Surrogate-model predictions

I4/mmm Pt2Si(101) on Imm2 Cu2GeTe3(121); surrogate r2SCAN+rVV10; interface separation energy 1.35 J/m2